Calculated results with some random noise added

Q: What does approximate HSE06 give for the nearest-neighbour pair of the Mg_Hf substitutional defect and the La-on-Hf substitution in monoclinic HfO2 (remark: the host may rearrange around La_Hf–Mg_Hf(0))?
A: The complex binding energy, La_Hf(0) + Mg_Hf(0) → La_Hf–Mg_Hf(0) is 1.13 eV.

Task: estimate the approximate r2SCAN result for Be interstitial, q = +2 in GaAs (zinc-blende).
Answer: long-range migration barrier (in all three dimensions) 1.05 eV

Q: What does approximate r2SCAN give for Sb substituting Si and migrating via a Si vacancy in the -1 charge state in silicon?
A: The activation energy for migration (in all three dimensions) is 1.24 eV.

Q: What does approximate HSE06 give for C on Al's site next to interstitial O in corundum (Al2O3)?
A: The binding energy (positive if they attract) (C_Al(-1) + O_i(-2) → C_Al–O_i(-3)) is 2.49 eV.